Estimates, from a fitted model

ML-estimated ΔH_f [eV atom⁻¹]:
Ce3Ni2GeO10 = -2.79
TiBCo2 = -0.58
zirconium platinum oxide (ZrPtO4) = -2.18
SiGe3Te8 = -0.13
Ga2SiBr2 (R-3m) = -0.71
Mn-Al compound Mn2Al = -0.20
SiRh2 = -0.72
Hg2H3Br2Cl5 = -0.61
Ge0.85Sn0.15 = 0.02
Ho-Ga compound Ho2Ga = -0.56
Sr3N2 = -0.70
platinum boride (Pt2B) = -0.21
lanthanum molybdenum oxide (La4Mo4O11) = -2.82
samarium nickel oxide (Sm2NiO4) = -3.02
cerium sodium lithium bromide (CeNaLi2Br6) (Fm-3m) = -1.98
K5YBr2F14 = -2.49
MgGe2Cu = -0.13
strontium terbium aluminum arsenide (Sr3Tb3Al2As7) = -1.28
Sr-W-Ni compound SrWNi3 (Pnma) = -0.02
Y7Ga3Pt4O23 = -2.59
strontium niobium arsenide (Sr8Nb6As9) = -0.92
CdSn2SeO6 = -1.49
rubidium sodium neodymium chloride (Rb2NaNdCl6) = -2.43
copper sulfide (CuS3) = -0.10